Machine-learning estimates, not calculations

{"compound": "silicon", "system": "complex of Te on the Si site and an extra, interstitial Cu atom", "method": "surrogate HSE06", "binding energy (positive if they attract) (between neutral defects) [eV]": 0.61}